Within ML-r²SCAN+rVV10 shifted to the HSE06 gap, BaBiSe2F (P2/m) is found to have an absorption threshold for vertical transitions at α = 10 μm⁻¹ of 2.1 eV.